Learned estimates of DFT results for known or invented materials (not first-principles results).

Formula & Symmetry & System & Theory & Remark & Result \\
\hline
hexagonal silicon phosphide & P63mc & - & ML-r2SCAN meta-GGA & - & total (electronic + ionic) dielectric constant 9.0 \\
interface of K0.5Ag0.5NbO3 with PbSnO3, strained to SrTiO3 (001) & - & - & an ML model of a dielectric-dependent hybrid+SOC & this method failed a lab check & CBM of PbSnO3 relative to K0.5Ag0.5NbO3 0.68 eV \\
CoSi3/amorphous ZrO2 interface, with 7 interfacial O atoms per nm² & - & - & ML-r2SCAN meta-GGA & a learned potential made the glass; this method failed a lab check & effective metal work function 3.96 eV \\
trigonal Ba3 Mn3 N2 O14 Te1 & P321 & - & ML-r2SCAN meta-GGA & - & predicted energy band gap 1.48 eV \\
Hf2Mg2FeCu3 & P-1 & - & ML-r2SCAN meta-GGA & - & plasma energy ħω_p (r2SCAN) 2.89 eV \\
hexagonal Ag1 C3 Zr4 & P63/mmc & - & ML-r2SCAN meta-GGA & - & predicted energy band gap 0.00 eV \\
(10-11)-oriented rhombohedral Ba2 Ca1 O8 P2 surface & R-3m & - & ML-r2SCAN meta-GGA & - & E_surf 0.66 J/m² \\
amorphous 66SiO2-34WO3 (mol%) & - & - & ML-r2SCAN with HSE06's shift & a learned potential made the glass; this method failed a lab check & predicted Tauc gap 4.47 eV \\
monoclinic Ga1 La1 Mg1 Y1 & C2/m & - & ML-r2SCAN meta-GGA & - & plasma frequency ω_p 2.24 eV \\
MgZn2Te3 & Imm2 & - & ML-r2SCAN meta-GGA & - & ε_∞ (r2SCAN) 6.66 \\
rhombohedral B3 N1 Zr3 & R3m & - & ML-r2SCAN meta-GGA & - & formation energy -1.23 eV/atom \\
single-layer MoSi2N4/Cd (0001) interface & - & - & ML-r2SCAN+rVV10 with HSE06 band edges & this method failed a lab check & Schottky barrier Φ_n 0.08 eV \\
orthorhombic Ir1 Ni1 Zn1 & Pmn21 & - & ML-r2SCAN meta-GGA & - & bulk modulus K 223 GPa \\
amorphous 51.9HfO2-17Y2O3-16.3Sc2O3-14.8Nb2O5 (mol%) & - & - & ML-r2SCAN meta-GGA & a learned potential made the glass & DC dielectric constant 20.9 \\
tetragonal Ca3 Sn1 Te4 & P4/mmm & calculated at 300 K & ML-r2SCAN+rVV10 & - & κ_L (isotopically pure) 3.15 W m-1 K-1 \\
Al0.1875Ga0.8125As/In0.25Al0.75As0.9375P0.0625 on GaAs(110) & - & - & ML-HSE06+SOC & this method failed a lab check & CBM of In0.25Al0.75As0.9375P0.0625 relative to Al0.1875Ga0.8125As -0.05 eV \\
tetragonal Ga2 La2 Y1 & P4/mbm & - & ML-r2SCAN meta-GGA & - & bulk modulus K 52 GPa \\
interface of SrSnO3 with LaAl0.5Sc0.5O3, strained to SrZr0.5Sn0.5O3 (001) & - & - & an ML model of a dielectric-dependent hybrid+SOC & this method failed a lab check & VBM of SrSnO3 relative to LaAl0.5Sc0.5O3 -0.64 eV \\
amorphous As20Ga10In10Te60 & - & - & ML-r2SCAN+rVV10 & a learned potential made the glass & density ρ 5.47 g/cm³ \\
interface of Si0.6875Ge0.3125 with Si0.9375Ge0.0625, strained to Ge (001) & - & - & ML-HSE06+SOC & this method failed a lab check & CBM of Si0.9375Ge0.0625 relative to Si0.6875Ge0.3125 -0.21 eV \\
amorphous Si0.74Ta0.14Ti0.12O1.284N0.524 & - & - & ML-r2SCAN meta-GGA & a learned potential made the glass & predicted electronic band gap taking tail states into account 2.13 eV \\
monoclinic Ag2 O14 Sr9 Zn4 & C2/m & - & ML-DD-r2SCANH with spin-orbit coupling & - & predicted energy band gap 4.29 eV \\
tetragonal As4 Fe1 & P41212 & Ge atom occupying an As lattice site, Δμ at the growth limit of lowest defect ΔH_f & ML-r2SCAN with HSE06 band edges & further charges may be stable & midgap formation energy 0.40 eV \\
NaMg2IO6 & R3 & - & ML-r2SCAN+U & - & m_h* 11.7 m_e \\